Estimates, from a fitted model

Each compound, then its ML-estimated temperature of fusion [K]
Fe$_{23}$O$_6$ (iron oxide) = 1400
Si$_2$Au = 1100
Nd2Tl2In2Se7 = 1200
CsSeF$_5$ = 470
Si$_3$NiBr$_{12}$Cl$_2$ = 450
NaCe3Ni9Se12S2 = 1300
Cl6SrZr = 850
LuGe$_2$ (lutetium germanide) = 1400
Tl2InAlS4 = 1100
PrMo (Pnma) = 1400
CaBaGeS₄ = 1500
SrC (strontium carbide) = 1500
Ga$_2$BiSe$_4$ (gallium bismuth selenide) = 1100
V2CoF12 = 510
Cs$_2$BaBr$_4$ (cesium barium bromide) = 960
PrErBr$_6$ (praseodymium erbium bromide) = 960